Formula & Symmetry & System & Theory & Remark & Result \\
\hline
barium bromide & P$\bar{6}$2m, #189 & Se$_{\mathrm{Br}}$ & an ML model of the study of a defect (r2SCAN+rVV10, against HSE06's band edges, with one trapped carrier's self-interaction removed) & further charges may be stable & defect formation energy E$_{f}$ (E$_{F}$ at midgap, most favorable chemical potentials) 0.76 eV \\
yttrium phosphate & I4$_{1}$/amd, #141 & C$_{\mathrm{O}}$, under the most favorable growth conditions for the defect & ML-r2SCAN with HSE06 band edges & further charges may be stable & formation energy (E$_{F}$ = E$_{g}$/2) 4.42 eV \\